Pnma BaCu2S2(100) on F-43m ZnTe(110); ML-r2SCAN+rVV10 (remark: this method failed a lab check); work per unit area to separate the interface into two free surfaces: 0.7 J m⁻²